Machine-learning estimates, not calculations

ML-HSE06 gives S on C's site next to Zr on Si's site in 4H-SiC (space group P63mc) a binding energy of the complex for (S_C–Zr_Si)•• from S_C•• + Zr_Si× (> 0 is attractive) of 0.61 eV.